{"compound": "Cr (110) on Zr-terminated SrZrO₃ (101) (orthorhombic perovskite type)", "method": "ML-r2SCAN+rVV10", "remark": "this method failed a lab check", "ideal work of separation [J/m^2]": 1.85}
{"compound": "P4/nmm HfSiS(001) on I4/mmm Ba4Sb2O(001)", "method": "ML-r2SCAN+rVV10 with HSE06 band edges", "remark": "this method failed a lab check", "Schottky barrier to the conduction band [eV]": 1.07}
{"compound": "Rb3LuSi2O7", "space_group": "P63/mmc", "method": "ML-r2SCAN meta-GGA", "effective mass of holes [m0]": 2.58}
{"compound": "Mg₅O(OH)₈", "space_group": "P3̄m1", "system": "P incorporated on the O sublattice (P_O)", "method": "ML-HSE06 hybrid DFT", "remark": "further charges may be stable", "(0/+) donor level above the valence band [eV]": 2.91}